# Predictions of a model fitted to DFT (not first-principles results)

Cu2SbTe2 in P63/mmc by ML-r2SCAN+rVV10 → frequency of the highest phonon mode 195 cm-1